A fitted model's guesses for materials that may not exist

When Au₂InGaO₄ (P1̄, triclinic) (300 K) is calculated with ML-r2SCAN meta-GGA, the isotopically pure lattice thermal conductivity is 13 W/(m K).
When ZnGa2TeN2 (Cmc21) (temperature: 300) is calculated with ML-r2SCAN meta-GGA, the mean lattice thermal conductivity with one isotope of each element at 300 K by the Boltzmann equation in r2SCAN is 28 W/(m K).
When LiDyS₂ (R3̄m, rhombohedral) (temperature: 300) is calculated with ML-r2SCAN meta-GGA, the mean lattice thermal conductivity with one isotope of each element at 300 K by the Boltzmann equation in r2SCAN is 2.6 W/(m K).
We ran ML-r2SCAN meta-GGA on Al₄SiO₈ (Pbam, orthorhombic) and found that its mean lattice thermal conductivity with one isotope of each element at 300 K by the Boltzmann equation in r2SCAN is 28 W/(m K).
When Tl₄BaTe₇ (P1, triclinic) (temperature: 300) is calculated with ML-r2SCAN meta-GGA, the mean lattice thermal conductivity with one isotope of each element at 300 K by the Boltzmann equation in r2SCAN is 0.24 W/(m K).
When Lu2MgSnO6 (P21/c) (temperature: 300) is calculated with ML-r2SCAN meta-GGA, the mean lattice thermal conductivity with one isotope of each element at 300 K by the Boltzmann equation in r2SCAN is 4 W/(m K).
When Ga₃W₂Se₇ (P6̄, hexagonal) (300 K) is calculated with ML-r²SCAN+rVV10, the isotopically pure lattice thermal conductivity is 21 W/(m K).
When Ge2Ga2TeS3 (C2) is calculated with ML-r2SCAN meta-GGA, the mean lattice thermal conductivity with one isotope of each element at 300 K by the Boltzmann equation in r2SCAN is 4 W/(m K).
When CsKVS3 (C2/m) (at 300 K) is calculated with ML-r²SCAN+rVV10, the isotopically pure lattice thermal conductivity is 0.8 W/(m K).
When SnGe₂Se₃ (Cm, monoclinic) is calculated with ML-r²SCAN+rVV10, the mean lattice thermal conductivity with one isotope of each element at 300 K by the Boltzmann equation in r2SCAN is 2.1 W/(m K).
We ran ML-r²SCAN+rVV10 on Rh₂S₂IBr (Cm, monoclinic) (300 K) and found that its isotopically pure lattice thermal conductivity is 13 W/(m K).
We ran ML-r2SCAN meta-GGA on YBi2O4I (P4/mmm) (at 300 K) and found that its isotopically pure lattice thermal conductivity is 6 W/(m K).